Estimates for ideal, clean interfaces

With estimated r2SCAN+rVV10, we obtain for AgLaOS (001) [P4/nmm] with a PrH$_2$ (110) [Fm-3m] overlayer (remark: this method failed a lab check: work of separation) a work of separation of 1.8 J m-2.